Estimates only: a machine-learned model predicted what each named method would give, and no value below is a calculation or measurement. Some random noise has been added.

Going by ML-HSE06, the pair binding energy for a complex of Cd at a site normally held by Si and substitutional Sc at nearest-neighbour separation in silicon (remark: all defects neutral) should be 1.4 eV.
For RuAl(110) on Hf-ended SrHfO3(101) (orthorhombic perovskite structure) with 8.3 atoms of S per square nanometre between them (remark: not checked against measurements), we find the ML-r2SCAN relaxed separation work to be about 0.45 J/m2.
Applied to the nearest-neighbour configuration of the Cr-on-Si substitution and Br occupying one Ge site in SiGe, ordered as zinc blende (the real alloy is random), ML-HSE06 gives the binding energy (drop in energy from two distant neutral defects to one neutral pair) as 2.3 eV.
System: Fe at a site normally held by Si in the first coordination shell of interstitial Zn in silicon; functional: ML-HSE06; pair binding energy (energy of the isolated neutral defects minus that of the neutral pair): 2.8 eV.
In the case of the Co(0001)/Si2N2O(110) (sinoite structure) interface after the addition of 6.6e14 atoms/cm² of N (remark: this method failed its lab check), the work of adhesion (energy per area to part the interface into relaxed surfaces, leaving the impurity where the energy is lower) from ML-r2SCAN+rVV10 is about 1.4 J/m2.
With the ML-HSE06 functional, the neutral-pair binding energy (positive when the pair is more stable than its separate neutral parts) for the V_O defect and B on the La sublattice side by side in hexagonal La2O3 works out to 1.3 eV.
When Bi substituting for Si where Cr3Si (A15) meets Si(110) (remark: an idealized interface) is treated with ML-r2SCAN, the bulk-to-interface transfer energy (dopant energy at the best interface site minus that in the semiconductor) is -0.96 eV.
With the ML-HSE06 functional, the association energy (energy released on pairing, with all species neutral) for a single In atom replacing B and the Hf_i defect side by side in cubic BN works out to -0.3 eV.
In the ML-r2SCAN description of substitutional Zn located at the Ge(110)/W boundary (remark: an idealized interface), the dopant segregation energy (best interface site relative to the semiconductor interior, negative if the interface is preferred) is -0.86 eV.
What does ML-r2SCAN give for the interface segregation energy (lowest-energy interface site minus semiconductor bulk site) of interstitial Al in the interfacial region of amorphous SnO2/Si(001) (remark: an idealized interface; a learned potential made the glass)? about -5.1 eV.
The ML-HSE06 data give the pairing energy (isolated neutral defects minus neutral pair, positive if bound) for the nearest-neighbour configuration of the Zn interstitial and the Te_N substitutional defect in AlN (P63mc) as -0.1 eV.
For a system consisting of Sc at a site normally held by Si immediately neighbouring one In atom in place of a host Ge atom in SiGe, the ML-HSE06 pairing energy (isolated neutral defects minus neutral pair, positive if bound) is about 0.5 eV.
[ML-HSE06] The attachment energy (one extra neutral interstitial joining a neutral cluster, positive if bound) for the C interstitial held at a vacant site bordered by three Ga in substitutional positions in germanium is about 5.38 eV.
The neutral binding energy (referenced to the two isolated neutral defects, positive if pairing is favoured) obtained with ML-HSE06 for germanium with the Pd interstitial sitting right next to Co at an interstitial site is 0.75 eV.
Estimated defect-defect binding energy for Pt on the In sublattice and substitutional Fe on the In site in adjacent positions in the In0.5Ga0.5As, with In and Ga in alternate (001) planes (the real alloy is mostly random) lattice (remark: all defects neutral) (ML-HSE06): 0.47 eV.
